Estimated by a model fitted to DFT

{"compound": "monoclinic ZrO2", "space_group": "P21/c", "system": "W on the Zr site beside In replacing a Zr atom", "method": "ML-HSE06", "pair binding energy (In_Zr(-1) + W_Zr(+2) → In_Zr–W_Zr(+1)) [eV]": 0.6}